A fitted model's guesses for real and hypothetical materials.

Compound	Symmetry	System	Theory	Remark	Result
Y6InSe3S2 (131) surface	C2/m	-	ML-r2SCAN+rVV10	-	work function Φ 2.93 eV
cubic barium selenide (100) covered by hexagonal LaGa2(10-12)	-	-	ML-r2SCAN+rVV10 with HSE06 band edges	this method failed a lab check	electron injection barrier 0.28 eV
amorphous Si30.4Al4.5O59.8N5.2	-	-	an ML model of a learned potential	-	specific mass 2.32 g cm⁻³
Ac2Th2O7	C2/c	-	ML-DFT (r2SCAN)	-	static dielectric constant 20.6
amorphous Ta-La-Hf-O (cation ratio Ta:La:Hf = 38:37:25)	-	-	ML-r2SCAN with HSE06's shift	a learned potential made the glass; this method failed a lab check	estimated E_Tauc 5.08 eV
K4Na5Sc2Ir3Cl30	C2/m	at 300 kelvin	ML-r2SCAN+rVV10	-	κ_L (isotopically pure) 0.46 W/(m K)
Cd2Si7Te10	R-3m	(0001) surface	ML-DFT (r2SCAN)	-	work function Φ 4.81 eV
BaWO4 (barium tungstate)	I41/a	substitutional nitrogen impurity at the oxygen site	ML-r2SCAN with HSE06 band edges	further charges may be stable	acceptor ionization energy (0/-) 2.65 eV
amorphous Si-Al-Te-O (cation ratio Si:Al:Te = 49:33:18)	-	-	ML-r2SCAN with HSE06's shift	a learned potential made the glass; this method failed a lab check	estimated E_Tauc 4.51 eV
amorphous Ti80Cr20 oxide	-	-	ML-r2SCAN+rVV10	a learned potential made the glass	Young's modulus E 103 GPa
Ho2InCuSe2S3 (101) surface	P-1	from the bulk band edges	ML-hybrid DFT (HSE06)	4f levels left out	valence band maximum below the vacuum level 6.06 eV
AlAs0.4375Sb0.5625/In0.875Al0.125P0.8125Sb0.1875 heterojunction on InP(001)	-	-	ML-HSE06+SOC	this method failed a lab check	valence band step from In0.875Al0.125P0.8125Sb0.1875 to AlAs0.4375Sb0.5625 0.12 eV
film of potassium(110) on titanium dioxide (001) (anatase structure)	-	-	ML-r2SCAN+rVV10 with HSE06 band edges	-	electron injection barrier -0.07 eV
La2CrN3	Cmce	(111) surface	ML-DFT (r2SCAN)	-	r²SCAN adsorption energy of H2O -1.00 eV
Pd2CuP6	I41/a	-	ML-DFT (r2SCAN)	-	shear modulus 55 GPa
Ag2VNO2F6 (-111) surface	P-1	-	ML-DFT (r2SCAN)	-	γ_surf 0.16 J m⁻²
CaLu2O4	P-3	-	ML-DFT (PBEsol)	-	formation energy from the elements -3.41 eV atom⁻¹
NaFeAs (sodium iron arsenide)	P-6	-	ML-DFT (r2SCAN)	-	resistivity ρ at 300 K 94 μΩ-cm
Pd4Au2Sn	P-1	-	ML-DFT (r2SCAN)	-	estimated energy band gap 0.00 eV
Sc2Os3Si	P63/mmc	-	ML-DFT (r2SCAN)	-	formation energy from the elements -0.55 eV atom⁻¹
C8H13I2NO	P21	-	ML-DFT (r2SCAN)	without LO-TO splitting	maximum zone-center phonon frequency (no LO-TO splitting) 3323 cm⁻¹
Ca2ZnO3	Cmc21	oxygen monovacancy	ML-hybrid DFT (HSE06)	further charges may be stable	(+/0) charge transition level above the VBM 2.56 eV
Na4MoO5	P-1	-	ML-hybrid DFT (HSE06)	-	estimated energy band gap 4.26 eV
C4H4Br2O2	Pbca	-	ML-hybrid DFT (HSE06)	-	estimated energy band gap 4.30 eV